Q: What does ML-r2SCAN+rVV10 give for double-layer SnTe (remark: this method failed a lab check)?
A: The reversible work of separation per unit interface area is 0.387 J m⁻².

Task: estimate the ML-r2SCAN meta-GGA result for 84.4SiO2-15.6La2O3 glass (mol%) (remark: a learned potential made the glass).
Answer: static relative permittivity 8.6

Q: What does ML-r2SCAN meta-GGA give for Mo4Ir4Pt3Au (Amm2)?
A: The formation energy is -0.26 eV/atom.

Task: estimate the ML-r2SCAN+rVV10 result for Sb22Ge6S72 glass (remark: a learned potential made the glass).
Answer: Young's modulus 16.9 GPa

Task: estimate the ML-r2SCAN meta-GGA result for Sr/Po site exchange in Sr2Po7O16 (R-3, rhombohedral) (charge: 0).
Answer: formation energy of a pair of neighbouring anti-site defects 0.90 eV

Q: What does ML-HSE06 hybrid DFT give for ordered CsLi2Sb0.5As0.5 (Pmm2, orthorhombic)?
A: The estimated energy band gap is 1.24 eV.

Task: estimate the ML-r2SCAN meta-GGA result for a (0001)-oriented ordered Rb0.5Na0.5ZnP surface (P-3m1, trigonal).
Answer: γ_surf 0.50 J m⁻²

Q: What does ML-HSE06 + spin-orbit coupling give for the Ga0.5In0.5P/GaP0.8125As0.1875 heterojunction grown on GaAs(001) (remark: this method failed a lab check)?
A: The valence-band edge of In0.5Ga0.5P above that of GaAs0.1875P0.8125 is -0.24 eV.

Q: What does ML-r2SCAN with HSE06's shift give for Zr0.38B0.25Al0.23Hf0.14O1.012N0.499 glass (remark: a learned potential made the glass; this method failed a lab check)?
A: The estimated optical band gap (Tauc) is 3.74 eV.

Task: estimate the ML-r2SCAN meta-GGA result for Ca2LaH7 (C2/c, monoclinic).
Answer: average electron effective mass 1.38 m₀

Q: What does ML-r2SCAN with HSE06's shift give for Ge16Si11Se71S2 glass (remark: a learned potential made the glass; this method failed a lab check)?
A: The estimated optical band gap (Tauc) is 1.78 eV.

Q: What does ML-r2SCAN meta-GGA give for Rb2Ga2S(AsS4)2 (I-42m)?
A: The clamped-ion permittivity ε∞ computed with the r2SCAN functional is 4.12.

Q: What does ML-HSE06 + spin-orbit coupling give for the Zn0.625Cd0.375S0.5Se0.5/In0.5625Al0.0625Ga0.375P heterojunction grown on GaAs(001) (remark: this method failed a lab check)?
A: The conduction-band edge of In0.5625Al0.0625Ga0.375P above that of Zn0.625Cd0.375S0.5Se0.5 is 0.30 eV.

Task: estimate the ML-r2SCAN+rVV10 with HSE06 band edges result for the cubic cesium lead bromide (110)/trigonal tellurium (10-10) interface.
Answer: valence-band edge of CsPbBr3 above that of Te -0.34 eV

Task: estimate the ML model of a dielectric-dependent hybrid + spin-orbit coupling result for SrGeO3/PbZr0.25Ge0.75O3 on Ba0.5Sr0.5Sn0.25Ge0.75O3(001) (remark: this method failed a lab check).
Answer: conduction-band edge of PbZr0.25Ge0.75O3 above that of SrGeO3 1.62 eV

Task: estimate the ML-r2SCAN with HSE06's shift result for Si0.62Sr0.29Ti0.09O1.374N0.224 glass (remark: a learned potential made the glass; this method failed a lab check).
Answer: estimated optical band gap (Tauc) 4.18 eV